These calculated values have been blurred a little, so none is exact.

Approximate DFT-HSE06 puts the migration barrier height along [0 1 0] for diffusion of interstitial Mn in β-Ga2O3 (q=+3, unpaired electrons: 4) at about 0.38 eV.
According to approximate DFT-r2SCAN, the 3D migration barrier for diffusion of interstitial Mn in 3C-SiC (q=+1) (remark: At the highest saddle the closed shell isn't the lowest electronic state; If the spin changes on the way, to 4 unpaired electrons, the barrier in r2SCAN could be as low as 2.45 eV; If the spin changes on the way, to 4 unpaired electrons, the barrier in HSE06 could be as low as 2.24 eV; If the spin changes on the way, to 2 unpaired electrons, the barrier in r2SCAN in the smaller cell could be as low as 3.25 eV) equals 3.76 eV.
The approximate DFT-HSE06 barrier to migration along the (0 0 1) plane for Al migration by the interstitial mechanism in BN (P63/mmc, hexagonal, charge +1) is 0.24 eV.
Approximate DFT-HSE06 | diffusion of interstitial H in zinc-blende GaSb (q=+1) | 3D migration barrier | 0.67 eV
Next is diffusion of interstitial Ru in zinc-blende AlAs (q=+2) (remark: At the highest saddle the closed shell isn't the lowest electronic state; If the spin changes on the way, to 2 unpaired electrons, the barrier in r2SCAN in the smaller cell could be as low as 2.23 eV; If the spin changes on the way, to 4 unpaired electrons, the barrier in r2SCAN could be as low as 2.14 eV; If the spin changes on the way, to 4 unpaired electrons, the barrier in HSE06 could be as low as 2.14 eV), where approximate DFT-r2SCAN puts the 3D migration barrier at about 2.50 eV.
The barrier to migration along the (0 0 1) plane obtained with approximate DFT-HSE06 for diffusion of interstitial Mn in bulk 2H-WS2 (q=+2, unpaired electrons: 5) is about 0.86 eV.
Property: barrier to migration along the (0 0 1) plane; system: O migration by the interstitial mechanism in SiC (P63mc, 4H, charge 0); approximate DFT-HSE06 value: about 3.03 eV.
Property: 3D migration barrier; system: vacancy-assisted diffusion of substitutional As on Si sites in diamond-cubic Si (q=-1, unpaired electrons: 2) (remark: If the spin changes on the way, to 0 unpaired electrons, the barrier in r2SCAN could be as low as 1.15 eV; If the spin changes on the way, to 0 unpaired electrons, the barrier in HSE06 could be as low as 1.19 eV); approximate DFT-HSE06 value: 1.43 eV.
This section concerns Sc migration by the vacancy mechanism in TiO2 (P42/mnm, rutile, on Ti's site, paired with a vacancy of Ti, charge -5) (remark: The guest and the vacancy have formal charges of one sign, so they may repel, and be kept together only by the definition), whose 3D migration barrier in approximate DFT-r2SCAN is 2.1 eV.
Density functional theory with approximate DFT-HSE06 puts the migration barrier height along [0 0 1] for Ge migration by the interstitial mechanism in ZrSiO4 (I41/amd, zircon-type, charge +4) (remark: r2SCAN's barrier changed by +0.51 eV from the smaller supercell to the larger, so it may not be converged in the cell's size) at about 1.0 eV.
